Estimates from a network trained on simulations for real and hypothetical materials (not calculations).

| Compound | Space group | Theory | Result |
|---|---|---|---|
| In6AsP5 | P31m | ML-DD-r²SCANH with spin-orbit coupling | excess of the least direct gap over the band gap by DD-r2SCANH 0.000 eV |
| Ga5Zn2Ag5 | C2/m | ML-r²SCAN | permittivity at 633 nm (ε1) -26.2 |
| SiV2Ru3 | P4/mmm | ML-r²SCAN | daylight through a 10 nm film 11.0 % |
| Mo2SiO8 | Pnn2 | ML-r²SCAN+rVV10 | hole density of states mass 6.3 m_e |